{"formula": "Li6CdF8", "sg": "Fm-3m", "xc": "ML-DFT-r2SCAN", "estimated band gap [eV]": 6.29}